Provenance: each value below was estimated by a machine-learned model emulating the named method, and none was calculated or measured. Some random noise has been added.

The predicted interfacial segregation energy for an interstitial H atom at the buried interface of nickel-covered SiGe (110) (remark: an idealized interface), using estimated r2SCAN, is -1.23 eV.
Method: estimated HSE06; property: binding energy of the complex (energy cost of separating the pair) for neutral pair from neutral constituents; structure: Zr on Si's site next to interstitial Ta in zinc-blende SiGe (F-43m, an ordered alloy); value: about 1.2 eV.
Applied to Be on Si's site next to C on Si's site in zinc-blende SiGe (F-43m, an ordered alloy), estimated HSE06 gives the binding energy E$_{b}$ for neutral pair from neutral constituents (> 0 is attractive) as -0.1 eV.
Going by estimated r2SCAN, the impurity-modified work of separation for the tungsten (110)-on-yttrium orthoaluminate (010) interface carrying 0.94 ML of F (remark: not checked against measurements) should be about 1.4 J/m^2.
What does estimated HSE06 give for the binding energy of the complex (> 0 is attractive) for neutral pair from neutral constituents of the tellurium-hafnium pair (Te$_{\mathrm{Ge}}$–Hf$_{\mathrm{i}}$) in germanium? 0.7 eV.
With exchange and correlation described by estimated HSE06, the neutral-interstitial binding energy for the complex formed when one Cr atom in an interstitial position joins a vacancy whose nearest neighbours include two Bi in diamond-cubic germanium (Fd$\bar{3}$m) is 1.5 eV.
